These calculated values have been blurred a little, so none is exact

We ran approximate HSE06 on interstitially diffusing Ag with charge +1 in Al2O3 in R-3c (corundum) and found that its migration barrier (within the (0 0 1) plane) is 1.55 eV.
When Ag_int with charge +2 in monoclinic HfO2 (unpaired electrons: 1) is calculated with approximate r2SCAN, the rate-limiting migration barrier (within the (1 0 0) plane) is 2.55 eV.
When Si on the Ge sublattice paired with the As_Ge substitutional defect at nearest-neighbour distance in rutile GeO2 in P42/mnm is calculated with approximate HSE06, the binding energy (attraction positive) for As_Ge(+1) + Si_Ge(0) → As_Ge–Si_Ge(+1) is -0.07 eV.
We ran approximate HSE06 on the Se vacancy paired with a V_W vacancy in 2H-WSe2 in P63/mmc (remark: a lower state of v_Se–v_W(-1) may be missing) and found that its 0/-1 thermodynamic level (from VBM) is 0.15 eV.
When a nearest-neighbor pair of Sn substituting for Si and a N_O substitution in alpha-quartz SiO2 in P3221 is calculated with approximate HSE06, the complex binding energy, N_O(-1) + Sn_Si(0) → N_O–Sn_Si(-1) is 0.49 eV.
When the Na_Ca-F_i complex in fluorite CaF2 is calculated with approximate HSE06, the ε(+1/0) measured down from the conduction band edge is 9.12 eV.
When a complex of a vacancy left by a missing Si atom and a vacancy left by a missing Si atom at nearest-neighbour separation in 4H-SiC is calculated with approximate HSE06 (remark: v_Si–v_Si(-4) can rearrange into a lower defect; v_Si–v_Si(-4) may not be converged; v_Si can rearrange into a lower defect), the charge-conserving binding energy for v_Si(-2) + v_Si(-2) → v_Si–v_Si(-4) is -1.38 eV.
We ran approximate HSE06 on the first-neighbour pair formed by Sb substituting for Si and a single Sb atom replacing Si in zinc-blende SiGe in F-43m (an ordered alloy) and found that its equilibrium binding energy at mid-gap is -0.54 eV.
We ran approximate HSE06 on a nearest-neighbor pair of an O interstitial and a Mg_Zn substitution in crystalline InGaZnO4, with Ga and Zn ordered in rows and found that its thermodynamic +1/0 level above the valence band is 1.08 eV.
We ran approximate HSE06 on the nearest-neighbour configuration of the Ta-on-Zr substitution and the Sc_Zr substitutional defect in monoclinic ZrO2 and found that its position of the +2/+1 level above the VBM is 0.28 eV.
When the +5 state of interstitial P in bixbyite In2O3 is calculated with approximate r2SCAN (remark: r2SCAN's barrier changed by -0.57 eV from the smaller supercell to the larger, so it may not be converged in the cell's size), the long-range migration barrier (in all three dimensions) is 2.07 eV.
When an O_N substitution next to substitutional silicon on the boron sublattice in h-BN in P63/mmc is calculated with approximate HSE06, the E(+2/+1) − E_VBM is 2.19 eV.